* NiAg3 [#139]: ML-DFT (r2SCAN) formation energy 0.20 eV per atom